Machine-learning estimates, not calculations

MAX-phase V2GaC(0001)/cubic YB12(111) junction; ML-predicted r2SCAN+rVV10; work of interfacial separation 7.67 J m⁻²
CsCl-type YbPd(110)/L10 MnPt(101) junction; ML-predicted r2SCAN+rVV10; work of interfacial separation 2.59 J m⁻²
L12 Ni3Si(110)/tetragonal W5Si3(110) junction; ML-predicted r2SCAN+rVV10; work of interfacial separation 5.55 J m⁻²
cubic FeNi3(111)/trigonal AlPO4(0001) junction; ML-predicted r2SCAN+rVV10 (remark: this method failed a lab check: work of separation); work of interfacial separation 1.75 J m⁻²
β′-TaRu(101)/cubic GaSb(110) junction; ML-predicted r2SCAN+rVV10 (remark: this method failed a lab check: work of separation); work of interfacial separation 2.29 J m⁻²
cubic BeS(110)/orthorhombic Al2TiO5(010) junction; ML-predicted r2SCAN+rVV10; work of interfacial separation 0.59 J m⁻²
cubic Laves phase PrPt2(111)/hexagonal MoSe2(0001) junction; ML-predicted r2SCAN+rVV10 (remark: this method failed a lab check: work of separation); work of interfacial separation 1.23 J m⁻²
Cd(0001)–TiO2(001) (brookite type) interface; ML-predicted r2SCAN+rVV10 (remark: this method failed a lab check: a work of adhesion's change between two substrates); work of separation (WoS) 0.51 J m⁻²
tetragonal LaOBr(001)/tetragonal AgTcO4(001) junction; ML-predicted r2SCAN+rVV10; work of interfacial separation 0.35 J m⁻²
tetragonal VNi3(101)/hexagonal Ru(10-11) junction; ML-predicted r2SCAN+rVV10; work of interfacial separation 5.85 J m⁻²
tetragonal Hf3Si2(110)/fcc Rh(100) junction; ML-predicted r2SCAN+rVV10; work of interfacial separation 6.04 J m⁻²
orthorhombic SrRuO3(100)/tetragonal NbPd3(001) junction; ML-predicted r2SCAN+rVV10; work of interfacial separation 3.43 J m⁻²
cubic Ca(100)/rock-salt ThSe(100) junction; ML-predicted r2SCAN+rVV10; work of interfacial separation 0.75 J m⁻²
tetragonal MgF2(110)/tetragonal AgInS2(101) junction; ML-predicted r2SCAN+rVV10; work of interfacial separation 0.64 J m⁻²
hexagonal AlB2(0001)/fcc Th(111) junction; ML-predicted r2SCAN+rVV10; work of interfacial separation 3.82 J m⁻²
I4/mcm Mo2B(001) on P63/mmc PtSn(10-10); ML-predicted r2SCAN+rVV10; work of interfacial separation 2.97 J m⁻²
cubic LaH2(111)/hexagonal Zr5Si3(0001) junction; ML-predicted r2SCAN+rVV10; work of interfacial separation 1.94 J m⁻²
cubic Yb(100)/cubic KMgF3(110) junction; ML-predicted r2SCAN+rVV10 (remark: this method failed a lab check: work of separation); work of interfacial separation 0.91 J m⁻²
Pm-3m PrCd(110) on Fm-3m Cu(100); ML-predicted r2SCAN+rVV10; work of interfacial separation 2.57 J m⁻²
orthorhombic Ag3PSe4(010)/triclinic Bi4O7(010) junction; ML-predicted r2SCAN+rVV10; work of interfacial separation 0.54 J m⁻²
cubic LaMg2(100)/cubic Ir(100) junction; ML-predicted r2SCAN+rVV10; work of interfacial separation 4.38 J m⁻²
Cmcm NiB(010) on P-3m1 Hf2N2S(01-11); ML-predicted r2SCAN+rVV10 (remark: this method failed a lab check: work of separation); work of interfacial separation 1.21 J m⁻²
ε-GaSe(0001)/cubic KCl(100) junction; ML-predicted r2SCAN+rVV10; work of interfacial separation 0.2 J m⁻²
cubic Mo3Ge(110)/hexagonal TaB2(10-11) junction; ML-predicted r2SCAN+rVV10; work of interfacial separation 4.16 J m⁻²